Surrogate-model predictions

[ML-predicted DFT-HSE06] α-quartz SiO2 (P3221), Cd on Si's site next to Ge on Si's site (remark: shallow levels aren't counted): E(0/−) - E_VBM = 1.86 eV
[surrogate DFT-HSE06] ZrSiO4 (I41/amd), O on Zr's site next to a vacancy of Si (remark: shallow levels aren't counted): E(2+/+) - E_VBM = 0.77 eV
[surrogate DFT-HSE06] alpha-tin monoxide (P4/nmm), K-Lu pair (K_Sn–Lu_Sn) (remark: shallow levels aren't counted): E(0/−) - E_VBM = 0.19 eV
[ML-predicted DFT-HSE06] hexagonal lanthanum oxide (P-3m1), N-Co pair (N_O–Coᵢ) (remark: shallow levels aren't counted): E(−/2−) - E_VBM = 4.82 eV